Output of a DFT surrogate for materials that may not exist (not calculations):

Calculations on migration of the Zr vacancy in Zr5V3 (P63/mcm) (path: the easiest) with ML-r2SCAN on a learned potential's paths yield an E_mig of 0.59 eV.

With ML-r2SCAN on a learned potential's paths, we obtain for H migration by the vacancy mechanism in ScNi3H (Pm-3m) (path: the easiest) an E_mig of 1.59 eV.

Calculations on migration of the Cu vacancy in CuAlSe2 (I-42d) (ion charge: 1, path: the easiest) with ML-HSE06 on a learned potential's paths yield an E_mig of 0.79 eV.

Calculations on S migration by the interstitial mechanism in Zn4Co3S7 (P-4m2) (path: the easiest) with ML-HSE06 on a learned potential's paths yield an E_mig of 0.64 eV.

Calculations on migration of the Zr vacancy in ScZr3C4 (Pm-3m) (path: the easiest) with ML-r2SCAN on a learned potential's paths yield an E_mig of 3.03 eV.

With ML-r2SCAN on a learned potential's paths, we obtain for V migration by the vacancy mechanism in V2AlC (P63/mmc) (path: the easiest) an E_mig of 3.47 eV.

Calculations on migration of the O vacancy in B-type Tb2O3 (ion charge: 2, path: the easiest) with ML-HSE06 on a learned potential's paths yield an E_mig of 0.56 eV.

Calculations on Si migration by the interstitial mechanism in HfSi2 (P6422) (path: the easiest) with ML-r2SCAN on a learned potential's paths yield an E_mig of 0.38 eV.